compound; symmetry; system; functional; enthalpy of dissolution of the solute from its elemental form [eV]
rhombohedral antimony (Sb); R-3m; arsenic dissolved at low concentration; ML-r2SCAN+rVV10; 0.11
Ti; P6/mmm; dilute Zn solute; ML-r²SCAN; -0.19
Ir; P63/mmc; dilute Pt solute; ML-r²SCAN; 0.25
silver (Ag); -; titanium dissolved at low concentration; ML-r²SCAN; 0.60
cubic zinc (Zn); Fm-3m; silver dissolved at low concentration; ML-r²SCAN; 0.24
gold (Au); -; copper dissolved at low concentration; ML-r²SCAN; 0.02
cubic chromium (Cr); Im-3m; iron dissolved at low concentration; ML-r²SCAN; 0.59